Surrogate-model predictions

{"formula": "zinc-blende ZnS", "case": "C-on-Zn substitution and the S vacancy side by side", "xc": "estimated HSE06", "fixed-charge binding energy (q = -1) [eV]": 1.68}
{"formula": "C", "sg": "Fd-3m", "case": "first-neighbour pair formed by Li at an interstitial site and O occupying one C site", "xc": "ML-HSE06", "pair binding energy (O_C(0) + Li_i(+1) → O_C–Li_i(+1)) [eV]": 2.09}